Output of a DFT surrogate (not simulated directly).

MoMgBaO5 in P2_12_12_1
functional: ML-r2SCAN meta-GGA
electron effective mass m_e* along the c direction: 8 m0